Compound; Symmetry; System; Theory; Remark; Result
Hf(0001)/TiSi2(111) (C49 type) stack; -; -; ML-r2SCAN+rVV10; this method failed a lab check; interface separation energy 3.85 J/m2
Ca2HgSe3; C2/c; -; ML-r2SCAN+rVV10; -; estimated band gap 1.17 eV
cubic PbCdS2; Fd-3m; -; ML-hybrid DFT (HSE06); -; optical dielectric constant 9.5
triclinic K3SbO4; P-1; -; ML-r2SCAN+rVV10; -; bulk modulus 39.5 GPa
ZrRu–AlN(000-1) interface; -; -; ML-r2SCAN with HSE06 band edges; this method failed a lab check; Schottky barrier Φn 2.44 eV
orthorhombic Fe5In; Cmmm; -; ML-DFT (r2SCAN); -; estimated band gap 0.00 eV
monoclinic Na2HfS3; C2/m; (20-1) surface plane, from the bulk band edges; ML-DFT (r2SCAN); -; VBM depth below vacuum 5.15 eV
AlLi2O4; I-4; -; ML-r2SCAN+U; -; heat of formation -2.08 eV atom⁻¹
tetragonal RbKO; P4/nmm; (101) surface plane; ML-DFT (r2SCAN); -; VBM depth below vacuum 1.58 eV
double-layer TaFe2Te3; -; -; ML-r2SCAN+rVV10; this method failed a lab check; separation energy per unit area 0.340 J/m2
YAg2BiS4; P2/m; -; ML-r2SCAN+rVV10; without LO-TO splitting; highest optical phonon frequency at Γ 270 1/cm
aluminum-tellurium-sulfur glass (57 at.% Al, 32 at.% Te and 11 at.% S); -; -; ML-DFT (r2SCAN); a learned potential made the glass; static k value 12.2
α-W; -; dilute Mn solute; ML-DFT (r2SCAN); -; enthalpy of solution from the pure element 0.63 eV
orthorhombic CsCu2Br2Cl; Cmcm; (310) surface plane, from the bulk band edges; ML-hybrid DFT (HSE06); -; VBM depth below vacuum 5.53 eV
monoclinic Ho8Mg4Si3SnC4; C2/m; -; ML-DFT (r2SCAN); -; bulk modulus 82 GPa
SiS2(010) deposited on RbI(100); -; -; ML-r2SCAN+rVV10 with HSE06 band edges; -; valence band offset Ev(SiS2) − Ev(RbI) -0.97 eV
Si20Al8.5P5.4O66.2 glass; -; -; ML-r2SCAN+rVV10; a learned potential made the glass; mass density 2.33 g/cm3
Ti2In5–AlN(000-1) interface; -; -; ML-r2SCAN with HSE06 band edges; this method failed a lab check; Schottky barrier Φn 2.26 eV
tetragonal LiBCl4; I-42m; -; ML-DFT (r2SCAN); -; electron effective mass 1.10 m₀
hexagonal Sr2CoGa3; P63/mmc; -; ML-hybrid DFT (HSE06); -; estimated band gap 0.00 eV
triclinic CoFe3In4O12; P-1; -; ML-r2SCAN+U; -; hole effective mass mp* 3.07 m₀
orthorhombic Ba3Yb4AlZn4; Pnma; -; ML-DFT (r2SCAN); -; bulk modulus 26.1 GPa
In0.5625Ga0.4375As0.875P0.125/ZnTe on ZnTe(001); -; -; ML-HSE06 + SOC; this method failed a lab check; conduction band offset Ec(ZnTe) − Ec(In0.5625Ga0.4375As0.875P0.125) 1.43 eV
monoclinic PuO2Br2; C2/m; (010) surface plane; ML-r2SCAN+D4; -; VBM depth below vacuum 7.12 eV